- Mn6RhAl2 (space group P-62m): ML-DFT-r2SCAN C44 74 GPa
- TlGaOBr4 (space group C2), at 300 K: ML-r2SCAN+rVV10 lattice part of the thermal conductivity along c 0.6 W m-1 K-1